README: all listed values are machine-learned estimates of what the stated method would give and should not be cited as calculations or measurements. Some random noise has been added.

In this work, the segregation energy (negative when the best interface site is more stable than a site inside the semiconductor) for one Ti atom in an interstitial position at the interface of SiGe(001) with an overlayer of ScRh3 (relaxed from COD 2310176) (remark: an idealized interface) at the surrogate r2SCAN level is -2.28 eV.
At the surrogate r2SCAN level, the work of separation after relaxation for Ag(111) in contact with K2NiF4-type Sr2TiO4(001) across an interface containing 1.0e15 N atoms per square centimetre (remark: not checked against measurements) is 0.0 J/m².
Using surrogate HSE06, we find that the binding energy (energy released when two neutral defects form a neutral pair) for the Sc_i defect in the first coordination shell of Sc occupying one Ge site in SiGe is 2.3 eV.
Modelling the nearest-neighbour pair of substitutional Mg on the Ge site and a single O interstitial in germanium (remark: all defects neutral) with surrogate HSE06, one finds that the pair binding energy is about 1.2 eV.
The surrogate HSE06 pair binding strength (energy by which the neutral pair lies below its separate neutral constituents) for the product of the Nb_i defect falling into a single N vacancy in cubic BN is 7.3 eV.
Method: surrogate r2SCAN+rVV10; property: relaxed separation work; structure: the Ta(110)-on-N-ended ε-Fe2N-type Ta2N(-12-11) interface carrying 2.9e14 atoms/cm² of N (remark: this method has passed no lab check, and failed one on pairs that react); value: 4.37 J/m2.
Surrogate HSE06 puts the defect binding energy (pair and separate parts all uncharged, positive means bound) for B at an interstitial site paired with the Nb_Ge substitutional defect at nearest-neighbour distance in SiGe at 1.7 eV.
The surrogate r2SCAN prediction for the segregation energy (final minus initial energy as the dopant leaves the semiconductor interior for the best interface site) of substitutional Ga on the Si site at the junction of Rh2Si and Si(111) (remark: an idealized interface) is -0.59 eV.
If surrogate HSE06 is used for monolayer MoS2 with a single Co adatom sitting right next to substitutional Bi on the S site (remark: all defects neutral), the resulting defect-defect binding energy is 1.4 eV.
In the surrogate HSE06 description of the nearest-neighbour configuration of F substituting for O and Cu at a site normally held by Sn in SnO2 (P42/mnm) (remark: all defects neutral), the defect-pair binding energy is 2.9 eV.
For the segregation energy per dopant atom for a single N interstitial at the junction of amorphous HfO2 and Si(001) (remark: an idealized interface; a learned potential made the glass), the surrogate r2SCAN value is -0.9 eV.
For reference, the surrogate HSE06 interstitial detachment energy (cost of moving the added interstitial far from the cluster, all species neutral) for a single H interstitial bound to a monovacancy with one Zn substituted in its first shell in germanium is 2.25 eV.
The value we adopt for the surrogate HSE06 defect-pair binding energy (all species neutral, positive for attraction) of one Mg atom in place of a host Ti atom as a nearest neighbour of a single Hf interstitial in anatase TiO2 is about 5.39 eV.
Question: For an extra Mo atom between lattice sites at the interface that Si(110) forms with Ca5Ge3 (remark: an idealized interface), what is the bulk-to-interface transfer energy (dopant energy at the best interface site minus that in the semiconductor) in surrogate r2SCAN? Answer: about -2.0 eV.
Note that the surrogate HSE06 defect-defect binding energy for one Ag atom in an interstitial position trapped at the O monovacancy in La2O3 (P-3m1) (remark: all defects neutral) is 2.9 eV.
Question: For a layer of Cu(111) on a substrate of ZrO2-ended cubic perovskite-type BaZrO3(001) with Cl at a coverage of 0.60 ML sandwiched between them (remark: this method failed a lab check: a work of adhesion's change between two substrates), what is the relaxed work of separation in surrogate r2SCAN+rVV10? Answer: 0.6 J/m².
For the binding energy (energy released when two neutral defects form a neutral pair) of interstitial Nb and substitutional Li on the Mo site on neighbouring sites in bulk 2H-MoS2, surrogate HSE06 yields 5.67 eV.
